Surrogate-model predictions

Crystal & Method & Remark & Work of separation [J/m²] \\
\hline
FeAl₃Si₂(001) (Pbcn) on top of Zn₂SnO₄(001) (Imma) [spinel (100)] & surrogate r2SCAN+rVV10 & this method failed a lab check: work of separation & 2.79 \\